Task: estimate the ML-PBEsol result for a (110)-oriented tetragonal Ba2NbO4 surface (space group I4/mmm).
Answer: electron work function 2.84 eV

Task: estimate the ML-r²SCAN result for a (101)-oriented monoclinic ScZr5C6 surface (space group C2/m).
Answer: electron work function 4.15 eV